# Surrogate-model predictions for possibly hypothetical materials

With ML-r²SCAN, we obtain for TmAsO3 [R-3m] (remark: without LO-TO splitting) an ω_max(Γ) of 814 cm^-1.
Calculations on cubic cesium chloride [Pm-3m, No. 221] with ML-r2SCAN+rVV10 (remark: without LO-TO splitting) yield an ω_max(Γ) of 119 cm^-1.
With ML-r2SCAN+rVV10, we obtain for triclinic KRb2NpSnSe5 [P-1, No. 2] (remark: without LO-TO splitting) an ω_max(Γ) of 202 cm^-1.
Calculations on monoclinic K2YHgRhF11 [P21, No. 4] with ML-r²SCAN (remark: without LO-TO splitting) yield an ω_max(Γ) of 589 cm^-1.
Calculations on NdPtAlO6 [P312] with ML-r²SCAN (remark: without LO-TO splitting) yield an ω_max(Γ) of 715 cm^-1.
With ML-r2SCAN+rVV10, we obtain for rhombohedral Ba2Na3SnF9 [R3c, No. 161] (remark: without LO-TO splitting) an ω_max(Γ) of 421 cm^-1.
Calculations on cubic Ca3IrN [Pm-3m, No. 221] with ML-r2SCANh (remark: without LO-TO splitting) yield an ω_max(Γ) of 428 cm^-1.
With ML-r2SCAN+U, we obtain for tetragonal CrBiTeO6 [P42nm, No. 102] (remark: without LO-TO splitting) an ω_max(Γ) of 736 cm^-1.
With ML-r2SCAN+rVV10, we obtain for tetragonal KTmBr4 [P-4m2, No. 115] (remark: without LO-TO splitting) an ω_max(Γ) of 185 cm^-1.
Calculations on monoclinic HgS3 [C2, No. 5] with ML-r²SCAN (remark: without LO-TO splitting) yield an ω_max(Γ) of 477 cm^-1.
With ML-r²SCAN, we obtain for orthorhombic Hf2IrPd [Cmcm, No. 63] (remark: without LO-TO splitting) an ω_max(Γ) of 199 cm^-1.
With ML-r²SCAN, we obtain for monoclinic lanthanum pentaphosphate [P21/c, No. 14] (remark: without LO-TO splitting) an ω_max(Γ) of 1410 cm^-1.
Calculations on rhombohedral PbBeS2 [R3m, No. 160] with ML-r²SCAN (remark: without LO-TO splitting) yield an ω_max(Γ) of 542 cm^-1.
Calculations on monoclinic KNi2CoO6 [C2/c, No. 15] with ML-r2SCAN+U (remark: without LO-TO splitting) yield an ω_max(Γ) of 682 cm^-1.
Calculations on cubic K2Ba2(CO3)3 [I213, No. 199] with ML-r²SCAN (remark: without LO-TO splitting) yield an ω_max(Γ) of 1484 cm^-1.
With ML-r2SCAN+U, we obtain for orthorhombic Zn2OF3 [Imma, No. 74] (remark: without LO-TO splitting) an ω_max(Γ) of 824 cm^-1.
Calculations on cubic Hf2InPd6Au10 [F-43m, No. 216] with ML-r²SCAN (remark: without LO-TO splitting) yield an ω_max(Γ) of 193 cm^-1.
Calculations on Cs2Pd3S4 [Fmmm] with ML-r2SCAN+rVV10 (remark: without LO-TO splitting) yield an ω_max(Γ) of 350 cm^-1.
With ML-r2SCAN+U, we obtain for (NH4)2NaFeF6 [Fm-3m] (remark: without LO-TO splitting) an ω_max(Γ) of 3630 cm^-1.
Calculations on SbAlAs2O7 [C2] with ML-r²SCAN (remark: without LO-TO splitting) yield an ω_max(Γ) of 882 cm^-1.
With ML-r²SCAN, we obtain for monoclinic Mg3Se2S [Cc, No. 9] (remark: without LO-TO splitting) an ω_max(Γ) of 340 cm^-1.
With ML-r²SCAN, we obtain for orthorhombic TiCoP [Pnma, No. 62] (remark: without LO-TO splitting) an ω_max(Γ) of 442 cm^-1.
Calculations on tetragonal CdZnSn2Sb4 [I-4, No. 82] with ML-r2SCAN+rVV10 (remark: without LO-TO splitting) yield an ω_max(Γ) of 197 cm^-1.
With ML-r²SCAN, we obtain for orthorhombic C12H26O2 [Pbcn, No. 60] (remark: without LO-TO splitting) an ω_max(Γ) of 3136 cm^-1.
Calculations on tetragonal Sc2Pt2InSb [I-42d, No. 122] with ML-r²SCAN (remark: without LO-TO splitting) yield an ω_max(Γ) of 238 cm^-1.
Calculations on orthorhombic YAuF6 [C2221, No. 20] with ML-r²SCAN (remark: without LO-TO splitting) yield an ω_max(Γ) of 605 cm^-1.
With ML-r2SCAN+rVV10, we obtain for tetragonal Ca6SiBi2As [I-4, No. 82] (remark: without LO-TO splitting) an ω_max(Γ) of 273 cm^-1.
Calculations on monoclinic silver zinc phosphate [P21/c, No. 14] with ML-r²SCAN (remark: without LO-TO splitting) yield an ω_max(Γ) of 1105 cm^-1.
With ML-r²SCAN, we obtain for monoclinic K2Al2CuF10 [C2/m, No. 12] (remark: without LO-TO splitting) an ω_max(Γ) of 692 cm^-1.
With ML-r2SCAN+rVV10, we obtain for ZnCd4Se5 [R3m] (remark: without LO-TO splitting) an ω_max(Γ) of 221 cm^-1.
Calculations on triclinic CaNp3Zn2HgO13 [P-1, No. 2] with ML-r²SCAN (remark: without LO-TO splitting) yield an ω_max(Γ) of 779 cm^-1.
Calculations on TaTiTe6S20 [R-3c] with ML-r2SCAN+rVV10 (remark: without LO-TO splitting) yield an ω_max(Γ) of 426 cm^-1.